RhB5O8(OH)2 in C2, at 300 K by ML-r2SCAN -> cutoff frequency for 90% of the phonon heat transport 311 cm^-1
Al5Ga5P2Ir3Pt5 in P-6m2 by ML-r2SCAN -> localized surface plasmon resonance quality factor −ε$_{1}$/ε$_{2}$ at 633 nm 0.1